Surrogate-model predictions

zinc-blende CdTe, H_i–Ge_Cd center by ML-HSE06 → binding energy (positive if they attract) (between neutral defects) 0.84 eV
cubic MgO [Fm-3m], V_Mg–C_Mg center by estimated HSE06 → binding energy (positive if they attract) (Fermi level at mid-gap) 2.72 eV
wurtzite GaN [P63mc], Lu on Ga's site next to O on N's site by ML-predicted HSE06 → binding energy (positive if they attract) (Fermi level at the conduction band's bottom) 0.39 eV
2H-MoS2 [P63/mmc], O_S–Na_Mo center by estimated HSE06 (remark: shallow levels aren't counted) → transition level above valence band (-2/-3) 1.06 eV
beta-Ga2O3, Cu_i–Zr_Ga center by estimated HSE06 (remark: shallow levels aren't counted) → transition level above valence band (+3/+2) 1.46 eV
diamond-cubic Ge [Fd-3m], K_i–P_Ge center by ML-estimated HSE06 → binding energy (positive if they attract) (between neutral defects) 0.13 eV
low quartz (SiO2), V_Si–C_O center by ML-predicted HSE06 → binding energy (positive if they attract) (Fermi level at the valence band's top) 10.2 eV
Y2O3 [Ia-3], Ar migration by the interstitial mechanism, bixbyite, charge 0 by estimated HSE06 → migration barrier 1.68 eV
zinc-blende GaSb [F-43m], Ti on Ga's site next to interstitial Be by ML-estimated HSE06 → binding energy (positive if they attract) (Fermi level at the conduction band's bottom) 0.34 eV
baddeleyite (ZrO2), C_Zr–Ba_Zr center by estimated HSE06 → binding energy (positive if they attract) (Ba_Zr(0) + C_Zr(+1) → Ba_Zr–C_Zr(+1)) 2.02 eV
cubic BN [F-43m], Cr_i–C_B center by ML-estimated HSE06 → binding energy (positive if they attract) (Fermi level at mid-gap) -0.04 eV
hexagonal La2O3 [P-3m1], La_i–C_La center by ML-HSE06 → binding energy (positive if they attract) (C_La(-1) + La_i(+3) → C_La–La_i(+2)) 2.39 eV
zinc-blende GaP [F-43m], H_i–Be_i center by ML-estimated HSE06 → binding energy (positive if they attract) (Fermi level at the conduction band's bottom) 0.77 eV
2H-WSe2 [P63/mmc], Mo on W's site next to Si on Se's site by ML-predicted HSE06 (remark: shallow levels aren't counted) → transition level above valence band (-1/-2) 1.21 eV
diamond cubic Si [Fd-3m], interstitial N next to interstitial Ni by surrogate HSE06 → binding energy (positive if they attract) (Fermi level at mid-gap) 0.76 eV
rhombohedral YOF [R-3m], silicon hopping between interstitial positions, rhombohedral, 4+ charge state by surrogate r²SCAN → migration barrier 2.08 eV
zinc-blende ZnTe, P_Zn–Ge_Zn center by ML-HSE06 → binding energy (positive if they attract) (between neutral defects) 0.27 eV
tetragonal TiO2 [I41/amd], manganese hopping between interstitial positions, anatase, 2+ charge state by surrogate r²SCAN → migration barrier 0.85 eV
monoclinic HfO2 [P21/c], interstitial Cu next to interstitial K by ML-estimated HSE06 (remark: shallow levels aren't counted) → transition level above valence band (+2/0) 4.53 eV
rutile GeO2 [P42/mnm], Ti_Ge–C_O center by ML-HSE06 (remark: shallow levels aren't counted) → transition level below conduction band (+2/0) 1.83 eV
zinc-blende BAs, Ga_B–F_As center by surrogate HSE06 → binding energy (positive if they attract) (F_As(-2) + Ga_B(0) → F_As–Ga_B(-2)) 1.4 eV
rhombohedral LaAlO3 [R-3c], Hf on Al's site next to W on La's site by ML-HSE06 (remark: shallow levels aren't counted) → transition level above valence band (+3/+2) 2.84 eV
bixbyite In2O3, Ni_i–Li_i center by ML-estimated HSE06 (remark: shallow levels aren't counted) → transition level above valence band (+2/+1) 2.01 eV
zinc-blende SiGe, V_Si–Pt_Ge center, an ordered alloy by ML-estimated HSE06 (remark: shallow levels aren't counted) → transition level below conduction band (-1/-2) 0.48 eV
zinc-blende InP [F-43m], Mg on In's site next to interstitial Mn by ML-HSE06 → binding energy (positive if they attract) (Fermi level at mid-gap) 0.79 eV
w-AlN, W_Al–P_Al center by ML-estimated HSE06 → binding energy (positive if they attract) (P_Al(+2) + W_Al(+1) → P_Al–W_Al(+3)) -0.72 eV
cubic AlAs [F-43m], gallium hopping between interstitial positions, zinc-blende, 1+ charge state by estimated r²SCAN → migration barrier 1.2 eV
sinoite (Si2N2O), Ba_Si–B_Si center by surrogate HSE06 (remark: shallow levels aren't counted) → transition level below conduction band (+1/0) 5.9 eV
3C-SiC, Be_Si–B_Si center by ML-estimated HSE06 → binding energy (positive if they attract) (Fermi level at the conduction band's bottom) -1.04 eV
monoclinic InGaZnO4 [P2/m], Ge_Ga–Be_Zn center, an ordered alloy by ML-estimated HSE06 → binding energy (positive if they attract) (Fermi level at the valence band's top) -0.28 eV
monoclinic HfZrO4 [Pc], Fe_Zr–Ca_Zr center, an ordered alloy by ML-predicted HSE06 (remark: shallow levels aren't counted) → transition level above valence band (0/-1) 1.09 eV
wurtzite BeO [P63mc], W_Be–Ti_Be center by surrogate HSE06 → binding energy (positive if they attract) (Ti_Be(+2) + W_Be(+2) → Ti_Be–W_Be(+4)) -2.51 eV